Machine-learning estimates, not calculations

Within surrogate DFT-HSE06, a tin dopant on an aluminum site paired with a lithium dopant on an aluminum site in corundum (aluminium oxide) (remark: shallow levels aren't counted) is found to have a charge-state transition level (+/0) referenced to the VBM of 0.83 eV. Within ML-estimated DFT-HSE06, interstitial lithium paired with a strontium dopant on a zirconium site in m-zirconium oxide is found to have a binding energy of the complex for Sr<sub>Zr</sub><sup>2-</sup> + Li<sub>i</sub><sup>+</sup> → (Sr<sub>Zr</sub>-Li<sub>i</sub>)<sup>-</sup> (isolated defects minus complex) of 0.59 eV. Within ML-predicted DFT-HSE06, interstitial cobalt paired with a tin dopant on a gallium site in ZB gallium monoarsenide is found to have a binding energy of the complex for E<sub>F</sub> at the VBM (isolated defects minus complex) of -0.41 eV. Within ML-predicted DFT-HSE06, interstitial hydrogen paired with interstitial carbon in wurtzite zinc monoxide (No. 186) is found to have a binding energy of the complex for neutral pair from neutral constituents (isolated defects minus complex) of 0.91 eV. Within estimated DFT-HSE06, V<sub>Hf</sub>-mediated In<sub>Hf</sub> diffusion in polar orthorhombic hafnium dioxide (q = -5) is found to have a migration barrier of 2.48 eV. Within ML-predicted DFT-HSE06, a rhenium dopant on a zirconium site paired with a boron dopant on a zirconium site in ordered Hf<sub>0.5</sub>Zr<sub>0.5</sub>O<sub>2</sub> (No. 7) (ordered alloy structure) is found to have a binding energy of the complex for B<sub>Zr</sub><sup>2-</sup> + Re<sub>Zr</sub><sup>3-</sup> → (B<sub>Zr</sub>-Re<sub>Zr</sub>)<sup>5-</sup> (isolated defects minus complex) of -0.16 eV. A vacancy of Ge next to interstitial vanadium (V, which isn't a vacancy) in α-quartz GeO2 (P3121) was studied in ML-DFT-HSE06, where its binding energy of the complex for V<sub>Ge</sub><sup>2-</sup> + vanadium<sub>i</sub><sup>0</sup> → (V<sub>Ge</sub>-vanadium<sub>i</sub>)<sup>2-</sup> (isolated defects minus complex) equals 5.67 eV. Interstitial carbon paired with indium on a lattice site in diamond-cubic germanium was studied in ML-predicted DFT-HSE06 (remark: shallow levels aren't counted), where its charge-state transition level (0/−) under the CBM equals 0.29 eV. Within surrogate DFT-HSE06, a molybdenum dopant on a boron site paired with a hafnium dopant on a boron site in cubic boron nitride (remark: shallow levels aren't counted) is found to have a charge-state transition level (+/0) referenced to the VBM of 3.87 eV. Within estimated DFT-HSE06, a native scandium interstitial paired with a titanium dopant on a scandium site in bixbyite scandium(III) oxide is found to have a binding energy of the complex for Ti<sub>Sc</sub><sup>0</sup> + Sc<sub>i</sub><sup>+</sup> → (Ti<sub>Sc</sub>-Sc<sub>i</sub>)<sup>+</sup> (isolated defects minus complex) of 1.27 eV. Within ML-estimated DFT-HSE06, interstitial beryllium paired with a magnesium dopant on an yttrium site in C-type yttrium(III) oxide is found to have a binding energy of the complex for neutral pair from neutral constituents (isolated defects minus complex) of 3.61 eV. Within ML-predicted DFT-r2SCAN, interstitial tin diffusion in diamond-cubic elemental silicon (q = +1) is found to have a migration barrier of 1.1 eV. Interstitial beryllium paired with a sulfur dopant on a nitrogen site in wurtzite gallium mononitride was studied in surrogate DFT-HSE06, where its binding energy of the complex for S<sub>N</sub><sup>+</sup> + Be<sub>i</sub><sup>2+</sup> → (S<sub>N</sub>-Be<sub>i</sub>)<sup>3+</sup> (isolated defects minus complex) equals -1.13 eV. V<sub>Ga</sub>-mediated Mn<sub>Ga</sub> diffusion in β-gallia (q = -2) was studied in ML-estimated DFT-r2SCAN, where its migration barrier equals 2.3 eV. Ag on C's site next to interstitial C in 4H-SiC (P63mc) was studied in ML-DFT-HSE06 (remark: shallow levels aren't counted), where its charge-state transition level (−/2−) under the CBM equals 0.3 eV. A zirconium dopant on an indium site paired with a beryllium dopant on an indium site in zinc blende indium monophosphide (No. 216) was studied in surrogate DFT-HSE06, where its binding energy of the complex for E<sub>F</sub> at midgap (isolated defects minus complex) equals 0.28 eV. Hf on Ti's site next to Mo on Ti's site in rutile TiO2 (P42/mnm) was studied in ML-predicted DFT-HSE06, where its binding energy of the complex for neutral pair from neutral constituents (isolated defects minus complex) equals 0 eV. Interstitial calcium diffusion in rhombohedral lanthanum aluminum oxide (q = +2) was studied in estimated DFT-HSE06, where its migration barrier equals 1.42 eV. Within surrogate DFT-HSE06, oxygen on the nitrogen site paired with a silver dopant on a silicon site in disilicon dinitride oxide (Si<sub>2</sub>N<sub>2</sub>O) (No. 36) is found to have a binding energy of the complex for Ag<sub>Si</sub><sup>-</sup> + O<sub>N</sub><sup>+</sup> → (Ag<sub>Si</sub>-O<sub>N</sub>)<sup>0</sup> (isolated defects minus complex) of 2.35 eV. Within ML-predicted DFT-r2SCAN, interstitial fluorine diffusion in zinc blende gallium monophosphide (q = +1) is found to have a migration barrier of 1.52 eV. Within estimated DFT-HSE06, a native oxygen interstitial paired with interstitial copper in α-quartz silicon(IV) oxide is found to have a binding energy of the complex for Cu<sub>i</sub><sup>+</sup> + O<sub>i</sub><sup>2-</sup> → (Cu<sub>i</sub>-O<sub>i</sub>)<sup>-</sup> (isolated defects minus complex) of 3.06 eV. Within ML-DFT-HSE06, interstitial nickel paired with a gallium dopant on an indium site in c-indium sesquioxide is found to have a binding energy of the complex for Ga<sub>In</sub><sup>0</sup> + Ni<sub>i</sub><sup>0</sup> → (Ga<sub>In</sub>-Ni<sub>i</sub>)<sup>0</sup> (isolated defects minus complex) of 0.36 eV. Within ML-predicted DFT-HSE06, interstitial copper paired with a carbon dopant on an oxygen site in magnesium monoxide (MgO) (No. 225) (remark: shallow levels aren't counted) is found to have a charge-state transition level (4+/3+) referenced to the VBM of 1.28 eV. Within surrogate DFT-HSE06, interstitial sodium paired with a calcium dopant on a molybdenum site in 2H-molybdenum(IV) sulfide is found to have a binding energy of the complex for Ca<sub>Mo</sub><sup>-</sup> + Na<sub>i</sub><sup>+</sup> → (Ca<sub>Mo</sub>-Na<sub>i</sub>)<sup>0</sup> (isolated defects minus complex) of 0.63 eV.